Machine-learning estimates, not calculations

| formula | theory | remark | work of separation W_sep [J/m^2] |
|---|---|---|---|
| orthorhombic ZrSi (111)/cubic TiC (100) interface | ML-estimated r2SCAN+rVV10 | - | 2.1 |
| C2/m Ga2O3(100) on Pnma NdRhO3(011) | ML-estimated r2SCAN+rVV10 | - | 1.4 |
| cubic Nb3Sn (110)/orthorhombic Na2PtO2 (011) interface | ML-estimated r2SCAN+rVV10 | this method failed a lab check: work of separation | 1.6 |
| tetragonal Ni2B (211)/hexagonal La (0001) interface | ML-estimated r2SCAN+rVV10 | - | 3.4 |
| cubic MgAg (110)/cubic SrPd2 (111) interface | ML-estimated r2SCAN+rVV10 | - | 1.8 |
| orthorhombic MoGe2 (101)/monoclinic BiVO4 (010) interface | ML-estimated r2SCAN+rVV10 | this method failed a lab check: work of separation | 1.1 |
| rhombohedral Y2C (10-14)/tetragonal Hf2Si (101) interface | ML-estimated r2SCAN+rVV10 | - | 2.3 |
| cubic TiC (100)/cubic InAs (100) interface | ML-estimated r2SCAN+rVV10 | this method failed a lab check: work of separation | 1.1 |